Surrogate-model predictions

amorphous strontium titanium oxide (Ti/(Sr+Ti) = 0.49) by ML-r²SCAN with HSE06's shift (remark: a learned potential made the glass; this method failed a lab check) => predicted Tauc bandgap Eg 4.70 eV
amorphous Sb65Se35 by ML-r²SCAN with HSE06's shift (remark: a learned potential made the glass; this method failed a lab check) => predicted Tauc bandgap Eg 0.43 eV
amorphous La64Lu29Mg7 oxide by ML-r²SCAN with HSE06's shift (remark: a learned potential made the glass; this method failed a lab check) => predicted Tauc bandgap Eg 4.91 eV
amorphous S-Se-Ge (27 at.% Se and 26 at.% Ge, balance S) by ML-r²SCAN with HSE06's shift (remark: a learned potential made the glass; this method failed a lab check) => predicted Tauc bandgap Eg 2.08 eV
amorphous Se-Ta-Sb-La (25 at.% Ta, 17 at.% Sb and 8 at.% La, balance Se) by ML-r²SCAN with HSE06's shift (remark: a learned potential made the glass; this method failed a lab check) => predicted Tauc bandgap Eg 1.74 eV
amorphous Si74Y26 oxynitride with 59% N by ML-r²SCAN with HSE06's shift (remark: a learned potential made the glass; this method failed a lab check) => predicted Tauc bandgap Eg 4.50 eV
amorphous boron strontium germanium oxide (Sr/(B+Sr+Ge) = 0.38, Ge/(B+Sr+Ge) = 0.13) by ML-r²SCAN with HSE06's shift (remark: a learned potential made the glass; this method failed a lab check) => predicted Tauc bandgap Eg 5.73 eV
amorphous As-Si-S-La (29 at.% Si, 26 at.% S and 9 at.% La, balance As) by ML-r²SCAN with HSE06's shift (remark: a learned potential made the glass; this method failed a lab check) => predicted Tauc bandgap Eg 1.59 eV
amorphous SiLaON (33.2 at.% Si, 9.4 at.% La, 11.5 at.% O and 46 at.% N) by ML-r²SCAN with HSE06's shift (remark: a learned potential made the glass; this method failed a lab check) => predicted Tauc bandgap Eg 4.20 eV
amorphous Ta70Y30 oxynitride with 40% N by ML-r²SCAN with HSE06's shift (remark: a learned potential made the glass; this method failed a lab check) => predicted Tauc bandgap Eg 3.41 eV
amorphous IGTO (Sn:In:Ga = 55:37:8) by ML-r²SCAN with HSE06's shift (remark: a learned potential made the glass; this method failed a lab check) => predicted Tauc bandgap Eg 2.17 eV
amorphous AlBON (34.1 at.% Al, 10.2 at.% B, 34 at.% O and 21.7 at.% N) by ML-r²SCAN with HSE06's shift (remark: a learned potential made the glass; this method failed a lab check) => predicted Tauc bandgap Eg 4.87 eV